In0.9Sr0.1O1.45 on gallium nitride; ML-r2SCAN with hybrid band edges (remark: a learned potential made the glass; this method failed a lab check); barrier height for electrons going from the semiconductor to the insulator -1.5 eV
bilayer Sb2Se2Te; ML-r2SCAN+rVV10 (remark: this method failed a lab check); work of separation 0.31 J/m^2
Fe2PdS4 [C2/c]; ML-r2SCAN+rVV10 (remark: without LO-TO splitting); highest Γ-point phonon frequency 387 cm-1
CsAgO [I4/mmm], point defect Ag_i, growth conditions giving the lowest defect formation energy; ML-r2SCAN+rVV10 with HSE06 band edges (remark: further charges may be stable); defect formation energy with EF halfway between the VBM and CBM 1.7 eV
Mg3AlB6O [R3m]; ML-r2SCAN; shear elastic modulus 133 GPa
amorphous Ge37In9Se31Te23; ML-r2SCAN with HSE06's shift (remark: a learned potential made the glass; this method failed a lab check); predicted E_Tauc 0.6 eV
KTaW6S14(11-21) [P-6], from the bulk band edges; ML-r2SCAN+rVV10; ionization energy 5.2 eV
Ir2AlB2(041) [Cmmm]; ML-RPBE; RPBE Ead(OH) -0.7 eV